ML-r²SCAN gives MnSrF₆ (101̄2) in P3̄1c, no. 163 an IP of 8.92 eV.

ML-r2SCAN+rVV10 gives LuYP₂O₈ (100) in I4̄m2, no. 119 an IP of 7.52 eV.